Properties predicted by machine learning.

crystal, symmetry, system, functional, remark, result
Pa9SnO25, "C2, no. 5", -, ML-r²SCAN+U, -, plasma frequency 0.67 eV
Pt7Cu/InAlAs2(001) metal-semiconductor junction, -, -, ML-r²SCAN with HSE06 band edges, this method failed a lab check, Schottky barrier height for electrons 0.64 eV
Li2AgAs, "Cmcm, no. 63", "Ag/Li site exchange, charge: 0", ML-r²SCAN+rVV10, -, formation energy of a pair of neighbouring anti-site defects 0.68 eV
HgMg17IrTe18, Pmn21, (210) surface, an ML model of the study of adsorption in HSE06+D4 (starting from r²SCAN+rVV10's structures), -, energy change on oxygen adsorption using the HSE06 hybrid functional with Grimme's D4 dispersion -0.13 eV
Pa-3 SrN2O6(110) deposited on Ima2 Ba2In2O5(100), -, -, ML-r²SCAN+rVV10, this method failed a lab check, ideal work of separation (W_sep) 0.89 J/m2
Rb4HgS3, "Cc, no. 9", -, ML-HSE06, -, clamped-ion dielectric permittivity ε(∞) 3.35
YZr2Ti2Hg4Pt12, P21/m, -, ML-r2SCAN, -, bulk elastic modulus 160 GPa
Sc3Pt4, "R-3, no. 148", -, ML-r2SCAN, -, heat of formation -1.26 eV atom⁻¹
bilayer NbMoS4, -, -, ML-r²SCAN+rVV10, this method failed a lab check, work of adhesion (W_ad) 0.379 J/m2
La6Ga11TaO28, C2, -, ML-HSE06, -, estimated band gap 5.20 eV
strontium dioxide, "C2/c, no. 15", oxygen-site vacancy, ML-DD-RSH-CAM, further charges may be stable, E(-/0) - E_VBM 4.04 eV
amorphous arsenic-tellurium (63 at.% As and 37 at.% Te), -, -, ML-r²SCAN+D3, a learned potential made the glass, estimated band gap excluding tail states 1.07 eV
SrCaAl2Nb2O10, "Pc, no. 7", -, ML-PBEsol, -, shear modulus G 83 GPa
I-42m Cu2ZnGeS4(001) on I41/a SrZnF4(001), -, -, ML-r²SCAN+rVV10 with HSE06 band edges, -, VBO (Cu2ZnGeS4 − SrZnF4) 5.19 eV
Pd3Ti on amorphous HfO2, -, -, ML-r2SCAN, a learned potential made the glass; this method failed a lab check, EWF 4.25 eV
ZnBeS2, P3m1, -, ML-rev-vdW-DF2, -, heat of formation -0.94 eV atom⁻¹
diyttrium triselenide, "Pnma, no. 62", "neutral selenium-site vacancy, under selenium-rich conditions", ML-r²SCAN+rVV10, -, formation enthalpy 3.27 eV
P42/mnm RuO2(100) contact on F-43m SiGe(110), -, -, ML-r²SCAN+rVV10 with HSE06 band edges, this method failed a lab check, Schottky barrier height for electrons 0.85 eV
V10Ni3Te16Os3, F-43m, (211) surface, ML-r²SCAN+rVV10, -, surface energy 0.86 J/m2
CdZrN2, "R-3m, no. 166", "interstitial zirconium, at the allowed chemical potentials that minimize its formation energy", ML-r²SCAN with HSE06 band edges, further charges may be stable, formation energy for E_F in the middle of the band gap 5.07 eV
Ni(111)/bismite-type Bi2O3(−101) interface, -, -, ML-r²SCAN+rVV10 with HSE06 band edges, -, Schottky barrier height for electrons 1.53 eV
trigonal potassium germanium fluoride, -, germanium-site vanadium, ML-r²SCAN with HSE06 band edges, further charges may be stable, E(0/+) - E_VBM 3.71 eV
Pnma MoO3(100) on Pnnm FeSe2(001), -, -, ML-r²SCAN+rVV10 with HSE06 band edges, -, VBO (MoO3 − FeSe2) -2.11 eV
C in the Ru matrix (T = 500 K), -, -, ML-r2SCAN, -, grain boundary segregation free energy -1.09 eV
IrAu3Ga4, "P4/mmm, no. 123", -, ML-r2SCAN, -, plasma frequency 6.40 eV
a-Si0.7Ge0.3O2/Si3Ge heterojunction, -, -, ML-r²SCAN with hybrid band edges, a learned potential made the glass; this method failed a lab check, conduction-edge offset (Si0.7Ge0.3O2 minus Si3Ge) 2.47 eV
Sr3Ca7Ag4, "C2/m, no. 12", -, ML-r2SCAN, -, shear modulus G 8.9 GPa
amorphous Si36Sc33Al31 oxide, -, -, ML-r2SCAN, a learned potential made the glass, formation energy per atom -3.22 eV atom⁻¹
Na3Er4Cu24BeO32, R3, -, ML-r²SCAN+U, -, heat of formation -1.39 eV atom⁻¹
Na2KSn2Cl7, Pbam, -, ML-r²SCAN+rVV10, -, heat of formation -1.68 eV atom⁻¹
Ba2V3O8(OH), "P21, no. 4", -, ML-r²SCAN+U, -, bulk elastic modulus 74 GPa
amorphous Ga14.9Zn13.7Si11.7O59.6, -, -, ML-r²SCAN+rVV10, a learned potential made the glass, mass density 4.25 g cm⁻³